Y2CdSe4 (Imma), V_{Se}^{0} center, Se-rich by ML-r²SCAN+rVV10 => formation energy 3.4 eV